Properties predicted by machine learning (not first-principles results)

We ran ML-r2SCAN+rVV10 on amorphous Ta74Ti18Pd8 oxide (remark: a learned potential made the glass) and found that its volumetric mass density is 6.98 g/cm³.
We ran ML-r2SCAN+rVV10 on amorphous Y72Hf28 oxide (remark: a learned potential made the glass) and found that its volumetric mass density is 6.38 g/cm³.
We ran ML-r2SCAN+rVV10 on amorphous 34ZrO2·28GeO2·22HfO2·16PbO (remark: a learned potential made the glass) and found that its volumetric mass density is 6.44 g/cm³.
We ran ML-r2SCAN+rVV10 on a-Hf0.79Nb0.18Zr0.03O0.517N1.049 (remark: a learned potential made the glass) and found that its volumetric mass density is 9.23 g/cm³.
When amorphous Mo61Zn31Mg8 alloy is calculated with ML-r²SCAN (remark: a learned potential made the glass), the volumetric mass density is 8.57 g/cm³.
We ran ML-r²SCAN on amorphous Fe65W14Al7B14 alloy (remark: a learned potential made the glass) and found that its volumetric mass density is 9.28 g/cm³.
We ran ML-r2SCAN+rVV10 on a-Mg19As29Sb43S9 (remark: a learned potential made the glass) and found that its volumetric mass density is 5.06 g/cm³.
We ran ML-r2SCAN+rVV10 on a-Zr0.81Al0.13Sc0.06O1.16N0.497 (remark: a learned potential made the glass) and found that its volumetric mass density is 5.24 g/cm³.
When amorphous Si65Co26Al9 oxide is calculated with ML-r2SCAN+rVV10 (remark: a learned potential made the glass), the volumetric mass density is 2.74 g/cm³.
We ran ML-r2SCAN+rVV10 on a-Ge0.47Si0.47Y0.06O0.788N0.788 (remark: a learned potential made the glass) and found that its volumetric mass density is 3.82 g/cm³.
We ran ML-r²SCAN on amorphous Fe84Zr16 alloy (remark: a learned potential made the glass) and found that its volumetric mass density is 7.49 g/cm³.
When amorphous Ti54Te29Nb15Zn2 oxide is calculated with ML-r2SCAN+rVV10 (remark: a learned potential made the glass), the volumetric mass density is 4.56 g/cm³.
We ran ML-r2SCAN+rVV10 on amorphous 57.4Al2O3·19.7ZnO·16.4ZrO2·6.6Y2O3 (remark: a learned potential made the glass) and found that its volumetric mass density is 3.85 g/cm³.
We ran ML-r2SCAN+rVV10 on a-Si0.65Zr0.35O1.455N0.364 (remark: a learned potential made the glass) and found that its volumetric mass density is 3.51 g/cm³.
We ran ML-r2SCAN+rVV10 on amorphous Sn54Al26Sb20 oxide (remark: a learned potential made the glass) and found that its volumetric mass density is 5.83 g/cm³.
When amorphous Fe82P10B4In4 is calculated with ML-r²SCAN (remark: a learned potential made the glass), the volumetric mass density is 7.36 g/cm³.
When a-Ge19Sb31Se50 is calculated with ML-r2SCAN+rVV10 (remark: a learned potential made the glass), the volumetric mass density is 5.10 g/cm³.
We ran ML-r²SCAN on amorphous Co46W29B25 alloy (remark: a learned potential made the glass) and found that its volumetric mass density is 12.70 g/cm³.
We ran ML-r2SCAN+rVV10 on amorphous Sn62Ga24Sb14 oxide (remark: a learned potential made the glass) and found that its volumetric mass density is 6.28 g/cm³.
We ran ML-r2SCAN+rVV10 on a-In24Ge34Se42 (remark: a learned potential made the glass) and found that its volumetric mass density is 5.38 g/cm³.
We ran ML-r2SCAN+rVV10 on amorphous 52.7Al2O3·47.3HfO2 (remark: a learned potential made the glass) and found that its volumetric mass density is 5.60 g/cm³.
When amorphous Cu82Al18 oxide is calculated with ML-r2SCAN+rVV10 (remark: a learned potential made the glass), the volumetric mass density is 5.11 g/cm³.
We ran ML-r2SCAN+rVV10 on a-As11P24Te10Se55 (remark: a learned potential made the glass) and found that its volumetric mass density is 4.12 g/cm³.
We ran ML-r2SCAN+rVV10 on amorphous Si65Ba16B11Ir8 oxynitride with 46% N (remark: a learned potential made the glass) and found that its volumetric mass density is 3.62 g/cm³.